Surrogate-model predictions for possibly hypothetical materials (not first-principles results).

Task: estimate the ML-r2SCAN+U result for monoclinic WMgBaO₅ [P2₁/c] (temperature: 300 K).
Answer: median heat-carrier speed 2.3 km s⁻¹